Surrogate-model predictions for known or invented materials

Within ML-r2SCAN+rVV10, Au(110) [Fm-3m] on top of Sr2B2O5(001) [P21/c], lattice match 2 is found to have an interface dipole of 1.63 eV.
CaSb2O6(11-20) [P-31m] on top of SrMg2Sb2(0001) [P-3m1] was studied in ML-r2SCAN+rVV10, where its interface dipole equals 1.28 eV.
Within ML-r2SCAN+rVV10, ZnS(100) [F-43m] on top of Xe(110) [Fm-3m] is found to have an interface dipole of 0.51 eV.
Within ML-r2SCAN+rVV10, P4/nmm NaMgAs(001) on Cmcm Ta3N5(001) is found to have an interface dipole of -1.43 eV.
LaH2(111) [Fm-3m] on top of Ba3P2O8(0001) [R-3m] was studied in ML-r2SCAN+rVV10, where its interface dipole equals 2.18 eV.
ScPt3(111) [Pm-3m] on top of WSe2(0001) [P63/mmc] was studied in ML-r2SCAN+rVV10, where its interface dipole equals 0.58 eV.
ZrO2(110) [Fm-3m] on top of CaSe(100) [Fm-3m] was studied in ML-r2SCAN+rVV10, where its interface dipole equals -0.68 eV.
Co3O4(100) [Fd-3m] on top of CuGaO2(11-20) [R-3m] was studied in ML-r2SCAN+rVV10, where its interface dipole equals 0.64 eV.
LaPb3(110) [Pm-3m] on top of MgSiN2(010) [Pna21] was studied in ML-r2SCAN+rVV10, where its interface dipole equals -0.37 eV.
P21/c La2SiO5(100) on Amm2 KNbO3(010) was studied in ML-r2SCAN+rVV10, where its interface dipole equals -0.83 eV.
P63/mmc Zn(0001) on I41/a CaZnF4(101) was studied in ML-r2SCAN+rVV10, where its interface dipole equals 0.12 eV.
Within ML-r2SCAN+rVV10, PtCoO2(0001) [R-3m] on top of BaI2(001) [Pnma] is found to have an interface dipole of 2.31 eV.